Estimated by a model fitted to DFT

We ran ML-predicted hybrid DFT (HSE06) on As on N's site next to Y on Ga's site in wurtzite GaN (space group P63mc) and found that its binding energy (positive if they attract) (Fermi level at the valence band's top) is 0.01 eV.
We ran ML-predicted hybrid DFT (HSE06) on a P-for-O substitution complexed with a Be-for-Si substitution in quartz (silica) (space group P3221, trigonal) and found that its binding energy (positive if they attract) (Be_Si(-1) + P_O(+1) → Be_Si–P_O(0)) is 4.44 eV.
We ran ML-hybrid DFT (HSE06) on a Zr-for-Al substitution complexed with an Ag-for-Al substitution in aluminum nitride and found that its binding energy (positive if they attract) (Fermi level at the valence band's top) is -0.13 eV.
We ran ML-predicted hybrid DFT (HSE06) on a missing Si atom complexed with a Ga-for-Hf substitution in hafnium silicate (space group I41/amd, tetragonal) and found that its binding energy (positive if they attract) (Ga_Hf(-1) + v_Si(0) → Ga_Hf–v_Si(-1)) is 0.59 eV.
When H at an interstitial site complexed with a substitutional B impurity in diamond (carbon) is calculated with estimated hybrid DFT (HSE06), the binding energy (positive if they attract) (B_C(-1) + H_i(-1) → B_C–H_i(-2)) is -1.33 eV.
When N at an interstitial site complexed with K at an interstitial site in zinc oxide is calculated with surrogate hybrid DFT (HSE06), the binding energy (positive if they attract) (between neutral defects) is 1.75 eV.
We ran estimated hybrid DFT (HSE06) on a P-for-S substitution complexed with a Cu-for-Mo substitution in molybdenite (molybdenum disulfide) (space group P63/mmc, hexagonal) and found that its binding energy (positive if they attract) (Cu_Mo(0) + P_S(-1) → Cu_Mo–P_S(-1)) is 0.83 eV.
When a W-for-Hf substitution complexed with an Ag-for-Hf substitution in monoclinic hafnium oxide is calculated with ML-estimated hybrid DFT (HSE06), the binding energy (positive if they attract) (Ag_Hf(0) + W_Hf(+2) → Ag_Hf–W_Hf(+2)) is 0.29 eV.